Machine-learning estimates, not calculations

- Sr(111)/rock salt-type TaN(110) interface: ML-r²SCAN+rVV10 (remark: this method has passed no lab check, and failed one on pairs that react) ideal work of separation (W_sep) 2.54 J/m²
- Ir(001)/NbN(110) interface: ML-r²SCAN+rVV10 (remark: this method has passed no lab check, and failed one on pairs that react) ideal work of separation (W_sep) 4.48 J/m²
- Rh(001) on Ta-ended Ta2B(001) (CuAl2 structure): ML-r²SCAN+rVV10 (remark: this method has passed no lab check, and failed one on pairs that react) ideal work of separation (W_sep) 6.15 J/m²
- hexagonal Pt2B(0001) on trigonal Ti6O(0001): ML-r²SCAN+rVV10 separation work 5.92 J/m²